Compound & Symmetry & Theory & Result \\
\hline
Gd3CoAlO7 & P63 & ML-r2SCAN & elastic tensor component C11 220 GPa \\
La2UIr3Rh3 & P2/m, No. 10 & ML-r2SCAN & Fermi-level density of states 0.564 per eV per atom \\